{"formula": "non-crystalline 60SiO₂–40TiO₂ (mol%)", "xc": "ML-r2SCAN meta-GGA", "remark": "a learned potential made the glass", "formation energy [eV/atom]": -2.94}